A fitted model's guesses for known or invented materials (not simulated directly)

Calculations on the (0 0 1) surface of tetragonal HfTa2Sn (P4/nmm, no. 129) with ML-RPBE yield an adsorption energy of H by RPBE of 0.20 eV.
With ML-DFT (r2SCAN), we obtain for the (1 1 1) surface of cubic CaAl2 (Fm-3m, no. 225) an adsorption energy of CO by r2SCAN of -1.13 eV.
Calculations on the (111) surface of Cu3Si (Pm-3m) with ML-DFT (r2SCAN) yield an adsorption energy of F by r2SCAN of -0.56 eV.
Calculations on the (0 0 1) surface of orthorhombic FeRh2 (Pnma, no. 62) with an ML model of the study of adsorption in HSE06 (starting from r2SCAN's structures) yield an adsorption energy of OH by HSE06 of -0.14 eV.
Calculations on the (30-31) surface of Hf6Pb3C4 (P-6m2) with ML-RPBE yield an adsorption energy of N by RPBE of -1.03 eV.
Calculations on the (1 0 2) surface of orthorhombic CdHfAsP (I212121, no. 24) with an ML model of the study of adsorption in HSE06+D4 (starting from r2SCAN's structures) yield an adsorption energy of O by HSE06+D4 of -0.68 eV.
With an ML model of the study of adsorption in HSE06+D4 (starting from r2SCAN's structures), we obtain for the (3 1 0) surface of tetragonal BeZnSn2As4 (I-4, no. 82) an adsorption energy of H2O by HSE06+D4 of -1.02 eV.
Calculations on the (1 0 0) surface of monoclinic Cs2In3SiGeAs4 (Cc, no. 9) with ML-DFT (r2SCAN) yield an adsorption energy of O by r2SCAN of -0.01 eV.